ML estimates for materials that may not exist (not simulated directly):

| Compound | Symmetry | Theory | Remark | Estimated band gap E$_{g}$ [eV] |
|---|---|---|---|---|
| Pr3Mg21V28Cr4Au8 | P3m1 | ML-r²SCAN | 4f levels left out | 0.00 |
| Zn$_{3}$Cr | I4/mmm | ML-r2SCAN+rVV10 | - | 0.00 |
| Hg$_{4}$Be$_{6}$Li$_{3}$Na$_{2}$B$_{5}$S$_{20}$ | Cm | ML-r2SCAN+rVV10 | - | 2.40 |
| ScCa$_{3}$As$_{3}$ | P2$_{1}$/c | ML-r2SCAN+rVV10 | - | 1.70 |